Machine-learning estimates, not calculations

According to ML-estimated r²SCAN+rVV10, RbAlF4(001) [P4/mbm]/MgTi2O5(110) [Cmcm] has an interface separation energy of 0.3 J/m2.

According to ML-estimated r²SCAN+rVV10, Fd-3m MgCu2(110) on P63/mmc Os(0001) has an interface separation energy of 3.9 J/m2.

At the ML-estimated r²SCAN+rVV10 level, In(101) [I4/mmm]/RuAl(111) [Pm-3m] shows an interface separation energy of 3.6 J/m2.

At the ML-estimated r²SCAN+rVV10 level, ZrSiO4(110) [I41/amd]/ZnCO3(10-14) [R-3c] shows an interface separation energy of 0.4 J/m2.

At the ML-estimated r²SCAN+rVV10 level, a La(001) coating on Ni2Si(210) (remark: this method has passed no lab check, and failed one on pairs that react) shows a work of interfacial separation per unit area of 2.9 J/m2.

According to ML-estimated r²SCAN+rVV10, a Co(0001) coating on SnO2-terminated BaSnO3(001) (remark: this method failed a lab check: a work of adhesion's change between two substrates) has a work of interfacial separation per unit area of 2 J/m2.

At the ML-estimated r²SCAN+rVV10 level, P-3m1 Mg3Sb2(0001) on P-4m2 AlInP2(100) [zincblende (110)] shows an interface separation energy of 1 J/m2.

At the ML-estimated r²SCAN+rVV10 level, HfMo2(110) [Fd-3m]/C(110) [Fd-3m] (remark: this method failed a lab check: work of separation) shows an interface separation energy of 5.1 J/m2.

According to ML-estimated r²SCAN+rVV10, MgB2(10-10) [P6/mmm]/Al2TiO5(010) [Cmcm] (remark: this method failed a lab check: work of separation) has an interface separation energy of 2.2 J/m2.

According to ML-estimated r²SCAN+rVV10, HfW2(100) [Fd-3m]/Y3TaO7(010) [C2221] (remark: this method failed a lab check: work of separation) has an interface separation energy of 2 J/m2.

At the ML-estimated r²SCAN+rVV10 level, Co2MnGe(110) [Fm-3m]/Si3Ge(112) [P-4m2] [diamond structure (110)] (remark: this method failed a lab check: work of separation) shows an interface separation energy of 3.3 J/m2.

At the ML-estimated r²SCAN+rVV10 level, a Ba(110) coating on Ti2N(101) (remark: this method has passed no lab check, and failed one on pairs that react) shows a work of interfacial separation per unit area of 1.5 J/m2.

At the ML-estimated r²SCAN+rVV10 level, Si3Ge(110) [P-4m2] [diamond structure (100)]/Cu2ZnSnS4(001) [I-4] shows an interface separation energy of 2 J/m2.

According to ML-estimated r²SCAN+rVV10, NaI(100) [Fm-3m]/Zr2N2S(0001) [P63/mmc] has an interface separation energy of 0.3 J/m2.

At the ML-estimated r²SCAN+rVV10 level, Ti3O(0001) [P-31c]/HoRh(100) [Pm-3m] shows an interface separation energy of 4.6 J/m2.

According to ML-estimated r²SCAN+rVV10, SrV2O6(001) [Pnma]/MoO3(100) [Pnma] has an interface separation energy of 0.2 J/m2.

According to ML-estimated r²SCAN+rVV10, NbSe3(001) [P21/m]/Mo3Si(110) [Pm-3n] has an interface separation energy of 2.8 J/m2.

According to ML-estimated r²SCAN+rVV10, BiTi8O7(010) [Cmmm]/ZnGa2S4(100) [I-4] (remark: this method failed a lab check: work of separation) has an interface separation energy of 0.8 J/m2.

According to ML-estimated r²SCAN+rVV10, Ni(100) [Fm-3m]/KTaO3(100) [Pm-3m] (remark: this method failed a lab check: work of separation) has an interface separation energy of 0.5 J/m2.

At the ML-estimated r²SCAN+rVV10 level, a Pb(001) coating on LaOCl(001) (remark: this method failed a lab check: a work of adhesion's change between two substrates) shows a work of interfacial separation per unit area of 0.3 J/m2.

At the ML-estimated r²SCAN+rVV10 level, Cu(110) [Fm-3m]/ZrGe(010) [Pnma] shows an interface separation energy of 2.8 J/m2.

According to ML-estimated r²SCAN+rVV10, Fd-3m CoAl2O4(100) on F-43m TiNiSn(100) has an interface separation energy of 2.6 J/m2.

At the ML-estimated r²SCAN+rVV10 level, W(110) [Pm-3n]/Mo5Si3(110) [I4/mcm] shows an interface separation energy of 5.2 J/m2.

At the ML-estimated r²SCAN+rVV10 level, a Co(0001) coating on TiAl-terminated Ti3AlN(111) (remark: this method has passed no lab check, and failed one on pairs that react) shows a work of interfacial separation per unit area of 4.8 J/m2.